Learned estimates of DFT results for materials that may not exist.

Calculations on Sc3In3Ti2 (space group Cmcm) with ML-r²SCAN yield a ħω_p,min of 1.35 eV.

With ML-r²SCAN, we obtain for Sc2Ni6N (space group P4/mmm) a ħω_p,min of 2.14 eV.

Calculations on Ti2VSn4Te2Pt18 (space group P4/mmm, #123) with ML-r²SCAN yield a ħω_p,min of 1.32 eV.

With ML-r²SCAN, we obtain for Nb4Mo2Ge5 (space group Ibam) a ħω_p,min of 2.18 eV.

With ML-r²SCAN, we obtain for Ag2NIn (space group P4/mmm) a ħω_p,min of 3.68 eV.

With ML-r²SCAN, we obtain for Sc4Ag2La (space group I4/mmm, #139) a ħω_p,min of 1.74 eV.

Calculations on GaTi4C2 (space group Cmcm, #63) with ML-r²SCAN yield a ħω_p,min of 2.37 eV.

With ML-r²SCAN, we obtain for MnSrZn3 (space group P-62m) a ħω_p,min of 2.61 eV.

With ML-r²SCAN, we obtain for AlHf6Y5 (space group C2/m, #12) a ħω_p,min of 1.75 eV.

Calculations on Pd7Mo8MnZr15 (space group P4mm, #99) with ML-r²SCAN yield a ħω_p,min of 2.32 eV.

With ML-r2SCAN+rVV10, we obtain for GeIrSe4 (space group C2/m, #12) a ħω_p,min of 2.07 eV.

With ML-r²SCAN, we obtain for Fe5WNb2B2 (space group C2/c, #15) a ħω_p,min of 1.41 eV.

With ML-r²SCAN, we obtain for CoNiBMo (space group I41/amd) a ħω_p,min of 2.65 eV.

With ML-r²SCAN, we obtain for Ni5Ti2Hf3Y12Sr8 (space group P4/nmm, #129) a ħω_p,min of 0.79 eV.

With ML-r2SCAN+rVV10, we obtain for Hf8MnTe6 (space group Pmmn, #59) a ħω_p,min of 0.88 eV.

Calculations on Al4Nb2Y (space group I4/mmm, #139) with ML-r²SCAN yield a ħω_p,min of 3.35 eV.

With ML-r²SCAN, we obtain for NiBaSi (space group Pnma, #62) a ħω_p,min of 1.49 eV.

With ML-r²SCAN, we obtain for Ba3Zn9Pd3Au17 (space group P3m1) a ħω_p,min of 3.05 eV.

Calculations on Ga2Pd5YLa (space group P4/mmm, #123) with ML-r²SCAN yield a ħω_p,min of 3.78 eV.

With ML-r²SCAN, we obtain for NiPt3 (space group Pnma, #62) a ħω_p,min of 3.88 eV.

With ML-r²SCAN, we obtain for Fe2AlNb12Mn11 (space group Immm, #71) a ħω_p,min of 1.68 eV.

Calculations on AlNi9Pt2 (space group P4/mmm, #123) with ML-r²SCAN yield a ħω_p,min of 4.57 eV.

Calculations on Ni11Co3Ga4Zn6 (space group R-3, #148) with ML-r²SCAN yield a ħω_p,min of 3.91 eV.

Calculations on Mg3PdNi4Y2 (space group P-4m2, #115) with ML-r²SCAN yield a ħω_p,min of 3.43 eV.